Estimates, from a fitted model

For each compound: ML-estimated high-frequency dielectric constant; ML-estimated energy gap [eV]; ML-estimated formation energy [eV atom⁻¹]
Rb0.01Cs0.99Br, 2.76, 7.10, -2.11
MnBi0.07Sb1.93Te4, 30.3, 0.17, -0.24
Al0.0927In0.8343Te, 11.6, 0.71, -0.42
Rb3W2BrO7, 2.86, 4.46, -2.26
Sn2Br, 11.4, 1.15, -0.43
CoGaF6, 2.40, 3.51, -2.55
OsF4, 3.56, 1.50, -1.68
TeCl2, 5.0, 2.32, -0.51
Ag2SnKS4, 5.5, 2.08, -0.58
AlNb5Cs2O15, 4.12, 3.55, -2.86
PbZnO3, 5.5, 2.13, -1.27
ZrK2SiF10, 1.94, 8.40, -3.62
ZnMn3SiF12, 2.02, 6.85, -3.05
GdZn7O12, 4.15, 3.11, -1.62
CoInF6 (R-3), 2.39, 3.21, -2.44
AlGa5GeO11, 3.33, 5.10, -2.38
Sn3V4Sr2S8Se4, 9.9, 0.69, -1.09
VGaSe4, 8.1, 1.07, -0.66
TaNa8B9O20, 2.43, 4.56, -2.58
Ga1.98In0.02FeS4, 6.4, 1.68, -0.85
CdAs2S6, 6.3, 2.31, -0.23
ReNCl, 8.5, 1.52, -0.37
Al0.38In0.62N, 5.4, 2.31, -0.65
Mn2O6.25Se0.75 (P2_1/c), 5.6, 1.52, -1.46